Surrogate-model predictions

With surrogate HSE06, we obtain for a complex of substitutional In on the Al sublattice and Li substituting for Al in α-Al2O3 (remark: shallow levels aren't counted) a ε(+2/+1) measured down from the conduction band edge of 7.97 eV.

Calculations on As on In's site next to Be on In's site in bixbyite In2O3 with ML-predicted HSE06 (remark: shallow levels aren't counted) yield a +2/+1 level below the conduction band minimum of 1.94 eV.

Calculations on a complex of Br substituting for Ge and substitutional C on the Ge sublattice in diamond-cubic Ge (space group Fd-3m) with ML-predicted HSE06 (remark: shallow levels aren't counted) yield a distance of the +2/+1 level below the conduction band of 0.66 eV.

Calculations on Pd on Si's site next to interstitial H in 4H-SiC with surrogate HSE06 (remark: shallow levels aren't counted) yield a +1/0 transition level relative to the CBM (downward) of 2.71 eV.

Calculations on B on Ga's site next to interstitial H in zinc-blende GaP (space group F-43m) with surrogate HSE06 (remark: shallow levels aren't counted) yield a +1/-1 thermodynamic level below the CBM of 1.03 eV.

Calculations on a Ni_Ga substitution beside substitutional nitrogen on the oxygen sublattice in β-Ga2O3 with surrogate HSE06 (remark: shallow levels aren't counted) yield a ε(+5/+4) measured down from the conduction band edge of 3.78 eV.

Calculations on Cu at a site normally held by Si directly beside the O monovacancy in low quartz (SiO2) with surrogate HSE06 (remark: shallow levels aren't counted) yield a E_C − ε(-2/-3) of 1.44 eV.

With ML-estimated HSE06, we obtain for the As_O-Y_Hf pair in HfZrO4 (space group Pc) (an ordered alloy) (remark: shallow levels aren't counted) a transition level below conduction band (+4/+2) of 3.64 eV.

Calculations on an oxygen interstitial beside a vacancy on the sulfur site in zinc-blende ZnS with ML-predicted HSE06 (remark: shallow levels aren't counted) yield a transition level below conduction band (+2/0) of 2.41 eV.

Calculations on N substituting for O beside Ag replacing a Hf atom in monoclinic HfO2 (space group P21/c) with ML-HSE06 (remark: shallow levels aren't counted) yield a depth of the +3/+2 level below the CBM of 4.73 eV.

Calculations on the first-neighbour pair formed by the K-on-B substitution and a single Ni interstitial in cubic BAs with estimated HSE06 (remark: shallow levels aren't counted) yield a transition level below conduction band (+1/0) of 1.71 eV.

With ML-estimated HSE06, we obtain for the Al_Si-Fe_i pair in zircon (ZrSiO4) (remark: shallow levels aren't counted) a E_C − ε(+1/0) of 3.52 eV.

With ML-estimated HSE06, we obtain for the C_La-N_i complex in hexagonal La2O3 (space group P-3m1) (remark: shallow levels aren't counted) a distance of the +3/+2 level below the conduction band of 3.28 eV.

With estimated HSE06, we obtain for an O_i interstitial beside a K interstitial in h-BN (space group P63/mmc) (remark: shallow levels aren't counted) a transition level below conduction band (+1/-1) of 3.36 eV.

With estimated HSE06, we obtain for a nearest-neighbor pair of substitutional strontium on the silicon sublattice and arsenic at a silicon site in β-Si3N4 (remark: shallow levels aren't counted) a distance of the +2/+1 level below the conduction band of 5.63 eV.

With ML-predicted HSE06, we obtain for the 1NN complex of the F interstitial with one Pd atom in place of a host Si atom in silicon (remark: shallow levels aren't counted) a 0/-1 level below the conduction band minimum of 0.27 eV.

Calculations on the Cl_C-H_i pair in diamond with ML-estimated HSE06 (remark: shallow levels aren't counted) yield a distance of the +1/0 level below the conduction band of 1.93 eV.

With estimated HSE06, we obtain for Y substituting for Ga and one Cd atom in place of a host Ga atom side by side in zinc-blende GaAs (remark: shallow levels aren't counted) a transition level below conduction band (0/-1) of 1.27 eV.

With ML-estimated HSE06, we obtain for the Ti_Y-Co_i complex in bixbyite Y2O3 (remark: shallow levels aren't counted) a +2/+1 transition level relative to the CBM (downward) of 2.22 eV.

With surrogate HSE06, we obtain for Ga at a site normally held by N adjacent to the Be_Al substitutional defect in wurtzite AlN (remark: shallow levels aren't counted) a transition level below conduction band (+1/0) of 3.21 eV.

With estimated HSE06, we obtain for the Fe_Zn-Mg_Zn complex in zinc-blende ZnSe (space group F-43m) (remark: shallow levels aren't counted) a charge transition level (+1/0) below the conduction band minimum of 2.13 eV.